formula	space group	case	theory	formation energy [eV]
Al6YLa	P-6m2, #187	neutral Y-site vacancy, Y-rich	ML-DFT-r2SCAN	3.27
SnSb2Te4	R-3m	neutral Te vacancy, Te-rich	ML-r²SCAN+rVV10	1.66